Surrogate-model predictions

estimated r2SCAN predicts that Zr migration by the interstitial mechanism in SiC (space group P63mc) (4H, charge +1) has a migration barrier of 2.27 eV. surrogate HSE06 gives Pt_int in the +2 charge state in rhombohedral YOF a diffusion barrier of 2.02 eV.